Formula & Symmetry & Method & Result \\
\hline
TlK₃Se₃ & C2/m, #12 & ML-r2SCAN+rVV10 shifted to the HSE06 gap & birefringence at 589 nm 0.235 \\
A-site-ordered perovskite Fe₄Cu₃LuO₁₂ & - & ML-r2SCAN+U & upper limit of the phonon spectrum 653 1/cm \\
La₅Ca₂SrS₇ & P6₃/mmc, #194 & ML-r2SCAN+rVV10 & Poisson's ratio (μ) 0.258 \\
MoO₉Se₃ & Cc, #9 & ML-r2SCAN+rVV10 & valence-band density-of-states effective mass 7.4 m0 \\
TaVSi & P6̄2m, #189 & ML-r²SCAN & reflectivity (450 nm) 52.5 % \\
AgZn₄Y₃Ba₂₄ & P3m1, #156 & ML-r²SCAN & mean acoustic wave velocity 1.40 km s⁻¹ \\
SnSi6WO16 & P1 & ML-PBE0 & predicted smallest valence-to-conduction band separation at the same k-point 4.76 eV \\
AlCa₂La & P4/mmm, #123 & ML-r²SCAN & Pugh ratio (K/G) 1.48 \\